Approximate values from a learned model (not first-principles results)

Tl2MoBr4H2 (C2/m); ML-r2SCAN+U+rVV10; electron DOS mass mde: 3.1 m_0
Ti3Co4 (I4/mmm); ML-DFT (r2SCAN); resistivity–mean free path product along the best axis: 11.7 ×10⁻¹⁶ Ω m²
Rb6HCl3F2 (Ibca); ML-r2SCAN+rVV10 shifted to the HSE06 gap; Abbe no.: 39.9
CsKNaNiO2 (C2/m); ML-r2SCAN + spin-orbit coupling; conduction-band spin-splitting coefficient α: 0.0000 eV Å
Ti5Mo3Fe11 (P-6m2); ML-DFT (r2SCAN); electronic DOS g(EF): 0.71 per eV per atom
Ca2GaGeP (P21/m); ML-DFT (r2SCAN); A^U: 0.90
KCuMnS3 (P21/m); ML-r2SCAN+rVV10; spin-orbit-corrected formation energy per atom: -0.88 eV per atom
CaAl2O4 (Fd-3m), at 300 K; ML-DFT (r2SCAN); thermal diffusivity α (lattice only): 3.08 mm²/s
CuSbS2 (P63/mmc); ML-r2SCAN + spin-orbit coupling; conduction-band spin-splitting coefficient α: 0.0000 eV Å
trigonal Ag2BaS2(0001)/hexagonal Ru(0001); ML-r2SCAN+rVV10; shortest interatomic distance across the interface: 2.50 Å
Ca2In on GaSb(001); ML-r2SCAN with HSE06 band edges (remark: this method failed a lab check); p-type Schottky barrier height: 0.50 eV
Sc5Mg6Cu (Immm); ML-DFT (r2SCAN); reflection dip wavelength λ_dip: 435 nm
SrPb2Se3 (Pna21); ML-r2SCAN+rVV10 shifted to the HSE06 gap; linear absorption coefficient (direct transitions, 589 nm): 5.6 per μm
BaAg2Se2 (P-3m1); ML-DFT (r2SCAN); polaronic binding energy of a hole: 27.5 meV
Ga0.4375In0.5625As/Hg0.375Zn0.125Cd0.5Se0.5625Te0.4375 interface, strained to In0.875Al0.125As (001); ML-HSE06 + spin-orbit coupling; estimated bandgap of the first layer: 0.369 eV
Hf2Mn8Si6AuC (Cmmm); ML-DFT (r2SCAN); visible transmittance T_vis at a film thickness of 10 nm: 23.0 %